Surrogate-model predictions

4H-silicon carbide in No. 186, substitutional vanadium impurity at the Si site adjacent to a substitutional Ga impurity at the Si site | ML-estimated HSE06 (remark: shallow levels aren't counted) | (0/−1) defect level above the top of the valence band 1.57 eV
wurtzite GaN in P63mc, Ta on Ga's site next to interstitial Ni | estimated HSE06 | pair binding energy for Ta_Ga (q = +2) + Ni_i (q = 0) -> (Ta_Ga–Ni_i) (q = +2) (energy released on pairing) 0.21 eV
monoclinic hafnium dioxide in No. 14, Be at an interstitial site adjacent to a substitutional Zr impurity at the Hf site (Be_i–Zr_Hf) | ML-HSE06 | pair binding energy for n-type limit, EF = Ec (energy released on pairing) 0.17 eV
zinc-blende SiGe in No. 216, vacant Ge site adjacent to a substitutional Sn impurity at the Ge site (VGe–SnGe), ordered arrangement of the alloy atoms | ML-estimated HSE06 | pair binding energy for EF = Ev + Eg/2 (energy released on pairing) 0.44 eV
zinc-blende gallium(III) phosphide in No. 216, Si–vacancy pair moving on the P sublattice, charge state 0 | ML-estimated HSE06 | migration barrier 2.76 eV
tetragonal zirconium oxide in No. 137, interstitial Ag diffusion, charge state 0 | estimated HSE06 | migration barrier 1.36 eV
zinc-blende ZnS in No. 216, interstitial Zr diffusion, charge state +2 | surrogate HSE06 | migration barrier 1.34 eV
β-Ga2O3 in C2/m, Ge on Ga's site next to interstitial Cl | ML-estimated HSE06 | pair binding energy for Ge_Ga (q = +1) + Cl_i (q = +1) -> (Ge_Ga–Cl_i) (q = +2) (energy released on pairing) -0.46 eV
tetragonal strontium titanium oxide, substitutional Hf impurity at the Sr site adjacent to a substitutional B impurity at the Ti site (HfSr–BTi) | surrogate HSE06 (remark: shallow levels aren't counted) | (+3/+2) defect level above the top of the valence band 0.51 eV
2H-tungsten diselenide, vanadium at an interstitial site adjacent to a vacant W site | ML-HSE06 | pair binding energy for Va_W (q = -2) + vanadium_i (q = +1) -> (Va_W–vanadium_i) (q = -1) (energy released on pairing) 3.02 eV
diamond-cubic carbon in No. 227, interstitial La diffusion, charge state +1 | ML-r²SCAN | migration barrier 3.12 eV
rhombohedral yttrium oxyfluoride in No. 166, Be–vacancy pair moving on the Y sublattice, charge state -4 | ML-r²SCAN | migration barrier 2.5 eV
cuprite (dicopper oxide), substitutional Re impurity at the Cu site adjacent to a substitutional Mo impurity at the Cu site (ReCu–MoCu) | ML-predicted HSE06 (remark: shallow levels aren't counted) | (+2/+1) defect level below the bottom of the conduction band 1.16 eV
rock-salt zirconium mononitride in No. 225, B–vacancy pair moving on the N sublattice | ML-r²SCAN | migration barrier 4.2 eV
diamond-cubic germanium in No. 227, K at an interstitial site adjacent to Si at a substitutional site (K_i–Si_Ge) | ML-HSE06 | pair binding energy for Si_Ge (q = 0) + K_i (q = +1) -> (Si_Ge–K_i) (q = +1) (energy released on pairing) 0.03 eV
zinc-blende indium(III) phosphide in No. 216, substitutional Zr impurity at the In site adjacent to a substitutional Ga impurity at the P site (ZrIn–GaP) | surrogate HSE06 | pair binding energy for neutral defects (energy released on pairing) 1.16 eV
theta-aluminium oxide, Cu at an interstitial site adjacent to a substitutional Zr impurity at the Al site (Cu_i–Zr_Al) | ML-HSE06 (remark: shallow levels aren't counted) | (+1/0) defect level above the top of the valence band 4.85 eV
anatase titania, O self-interstitial adjacent to a substitutional Hf impurity at the Ti site (O_i–Hf_Ti) | ML-estimated HSE06 | pair binding energy for Hf_Ti (q = 0) + O_i (q = +1) -> (Hf_Ti–O_i) (q = +1) (energy released on pairing) 0.07 eV
A-lanthanum(III) oxide, O self-interstitial adjacent to a substitutional W impurity at the La site (O_i–W_La) | ML-predicted HSE06 (remark: shallow levels aren't counted) | (−2/−3) defect level above the top of the valence band 4.75 eV
zinc-blende ZnSe in F-43m, Al on Zn's site next to Te on Se's site | estimated HSE06 | pair binding energy for p-type limit, EF = Ev (energy released on pairing) 0.08 eV
β-silicon nitride, substitutional Te impurity at the N site adjacent to a substitutional C impurity at the N site (TeN–CN) | ML-predicted HSE06 | pair binding energy for C_N (q = +1) + Te_N (q = +1) -> (C_N–Te_N) (q = +2) (energy released on pairing) 0.38 eV
sinoite (disilicon dinitride oxide), substitutional S impurity at the O site adjacent to a substitutional Ba impurity at the Si site (SO–BaSi) | ML-HSE06 (remark: shallow levels aren't counted) | (+2/+1) defect level above the top of the valence band 1.24 eV
2H-molybdenum(IV) sulfide in No. 194, Mn at an interstitial site adjacent to Co at an interstitial site (Mn_i–Co_i) | ML-estimated HSE06 (remark: shallow levels aren't counted) | (+3/+2) defect level below the bottom of the conduction band 1.16 eV
silicon-I, Li at an interstitial site adjacent to N at a substitutional site (Li_i–N_Si) | surrogate HSE06 (remark: shallow levels aren't counted) | (+1/0) defect level above the top of the valence band 0.01 eV
wurtzite BeO in P63mc, interstitial Co next to interstitial N | ML-HSE06 (remark: shallow levels aren't counted) | (+1/0) defect level above the top of the valence band 4.53 eV
rutile SnO2 in P42/mnm, N on O's site next to interstitial F | ML-estimated HSE06 | pair binding energy for N_O (q = +4) + F_i (q = +1) -> (N_O–F_i) (q = +5) (energy released on pairing) 1.71 eV
bixbyite In2O3 in Ia-3, F on O's site next to interstitial O | ML-HSE06 (remark: shallow levels aren't counted) | (+2/+1) defect level above the top of the valence band 0.48 eV
zinc-blende GaAs in F-43m, C on Ga's site next to Ga on As's site | estimated HSE06 | pair binding energy for C_Ga (q = +1) + Ga_As (q = -2) -> (C_Ga–Ga_As) (q = -1) (energy released on pairing) 1.66 eV
CuAu-I ordered InGaAs2 in P-4m2, Lu on In's site next to Zn on In's site, an ordered alloy | estimated HSE06 | pair binding energy for neutral defects (energy released on pairing) -0.01 eV
MgO (magnesia) in No. 225, substitutional In impurity at the Mg site adjacent to a substitutional As impurity at the Mg site (InMg–AsMg) | ML-predicted HSE06 (remark: shallow levels aren't counted) | (+3/+2) defect level above the top of the valence band 2.06 eV
wurtzite aluminum nitride, substitutional S impurity at the N site adjacent to a substitutional Ag impurity at the Al site (SN–AgAl) | ML-estimated HSE06 (remark: shallow levels aren't counted) | (+1/0) defect level above the top of the valence band 0.72 eV
α-calcium fluoride, substitutional B impurity at the Ca site adjacent to a substitutional As impurity at the Ca site (BCa–AsCa) | ML-estimated HSE06 | pair binding energy for As_Ca (q = -1) + B_Ca (q = +1) -> (As_Ca–B_Ca) (q = 0) (energy released on pairing) 1.59 eV